Estimates for ideal, clean interfaces

Within ML-predicted r²SCAN+rVV10, tetragonal Ba2PbO4(110) grown on cubic BeS(111)A is found to have a work of separation (WoS) of 1.35 J/m2.